Task: estimate the ML-r²SCAN result for NdBiO4 [#15] (temperature: 300 K).
Answer: kL (no isotope scattering) 4.6 W m⁻¹ K⁻¹

Task: estimate the ML-r²SCAN with HSE06's shift result for a-Ta–La–O–N (27.1 at.% Ta, 4.8 at.% La, 54.5 at.% O and 13.6 at.% N) (remark: a learned potential made the glass; this method failed a lab check).
Answer: estimated Eg (Tauc) 3.77 eV

Task: estimate the ML-r²SCAN result for Y2Al3ZnGe4 [P-4m2].
Answer: formation enthalpy -0.36 eV per atom

Q: What does ML-r²SCAN give for Nb3RhC [#63]?
A: The ρ(300 K) is 63 uOhm cm.

Task: estimate the ML-r²SCAN result for MnSnTe2 [#33].
Answer: me* 0.95 m0

Task: estimate the ML-r²SCAN+rVV10 result for Mg2BeCd3Bi3I3 [#36].
Answer: bulk modulus K 24.3 GPa

Q: What does ML-r²SCAN give for a-B11.2Si8.8P7.1Sn6.8O66 (remark: a learned potential made the glass)?
A: The static relative permittivity εr is 5.51.

Task: estimate the ML-r²SCAN result for La and Y on each other's sites in La6YRh4 [P1] (charge: 0).
Answer: formation energy of a pair of neighbouring anti-site defects -0.10 eV